Properties predicted by machine learning for known or invented materials (not calculations):

ML-DFT (PBEsol) predicts that N4TiW3 (#221) has a bulk resistivity at room temperature of 24.8 μΩ·cm.

ML-DFT (PBEsol) predicts that Sc3Zr6C8 (R3) has a bulk resistivity at room temperature of 27.9 μΩ·cm.

ML-DFT (r2SCAN) gives C3ScZr (#107) a bulk resistivity at room temperature of 19.1 μΩ·cm.

ML-DFT (PBEsol) gives Cu3GaPd16W4 (#47) a bulk resistivity at room temperature of 28.4 μΩ·cm.

ML-PBEsol + spin-orbit coupling predicts that BiInTi4 (#65) has a bulk resistivity at room temperature of 74 μΩ·cm.

ML-DFT (r2SCAN) predicts that C2Cr3N10Zr9 (#3) has a bulk resistivity at room temperature of 63 μΩ·cm.

ML-DFT (r2SCAN) predicts that Al3Cu2Dy (#191) has a bulk resistivity at room temperature of 13.9 μΩ·cm.

ML-DFT (PBEsol) predicts that P4Ti7 (#141) has a bulk resistivity at room temperature of 104 μΩ·cm.

ML-DFT (PBEsol) gives SeY (#225) a bulk resistivity at room temperature of 31.5 μΩ·cm.

ML-PBEsol + spin-orbit coupling predicts that B4Ga5Rh2Sn (#1) has a bulk resistivity at room temperature of 51 μΩ·cm.

ML-DFT (PBEsol) predicts that Al4Pd2Y (#62) has a bulk resistivity at room temperature of 22.4 μΩ·cm.

ML-DFT (r2SCAN) gives CCo2La8 (#12) a bulk resistivity at room temperature of 182 μΩ·cm.